Machine-learning estimates, not calculations

Ta4AlC3(0001) [P63/mmc] deposited on niobium-tin(100) [Pm-3n]
functional: estimated r2SCAN+rVV10
work of separation: 4.28 J/m²

ruthenium disulfide (100) [Pa-3] deposited on Si3Ge(110) [P-4m2] [diamond structure (100)]
functional: estimated r2SCAN+rVV10
work of separation: 2.05 J/m²